ML-r2SCAN+rVV10 gives ordered Sr2AuAs0.25P0.75 in Pm-3m, No. 221 (temperature: 300) a mean lattice thermal conductivity with one isotope of each element at 300 K by the Boltzmann equation in r2SCAN of 1.11 W/(m K).
ML-r²SCAN gives Ge1 O6 Os1 Sr1 in C2, No. 5 (300 K) an isotopically pure lattice thermal conductivity of 4.4 W/(m K).
ML-r²SCAN predicts that Ag1 Au1 Ge1 Ra1 S4 in P21212, No. 18 has a mean lattice thermal conductivity with one isotope of each element at 300 K by the Boltzmann equation in r2SCAN of 0.79 W/(m K).
ML-r²SCAN predicts that Au1 Ca4 Sb3 in P21/m, No. 11 has a mean lattice thermal conductivity with one isotope of each element at 300 K by the Boltzmann equation in r2SCAN of 1.41 W/(m K).
ML-r²SCAN predicts that O6 S1 Zn3 in P-4m2, No. 115 has a mean lattice thermal conductivity with one isotope of each element at 300 K by the Boltzmann equation in r2SCAN of 2.88 W/(m K).
ML-r2SCAN+rVV10 gives ordered Na1.5Li0.5MgGeO4 in Pca21, No. 29 (temperature: 300) a mean lattice thermal conductivity with one isotope of each element at 300 K by the Boltzmann equation in r2SCAN of 3.8 W/(m K).
ML-r2SCAN+U gives Nb1 O8 Rh1 Sr4 in Cmmm, No. 65 (300 K) an isotopically pure lattice thermal conductivity of 3.01 W/(m K).
ML-r²SCAN gives In2 S5 in P21/c, No. 14 a mean lattice thermal conductivity with one isotope of each element at 300 K by the Boltzmann equation in r2SCAN of 1.03 W/(m K).
ML-r2SCAN+rVV10 predicts that Li1 S2 Y1 in P-421m, No. 113 (300 K) has an isotopically pure lattice thermal conductivity of 4.2 W/(m K).
ML-r²SCAN gives Ag3 Cd3 O6 Sc1 in P63mc, No. 186 a mean lattice thermal conductivity with one isotope of each element at 300 K by the Boltzmann equation in r2SCAN of 4.0 W/(m K).
ML-r2SCAN+rVV10 predicts that Br6 Cs2 Pb1 in Fm-3m, No. 225 (300 K) has an isotopically pure lattice thermal conductivity of 0.44 W/(m K).
ML-r2SCAN+rVV10 predicts that Cs1 Na1 Te1 in P4/nmm, No. 129 has a mean lattice thermal conductivity with one isotope of each element at 300 K by the Boltzmann equation in r2SCAN of 1.36 W/(m K).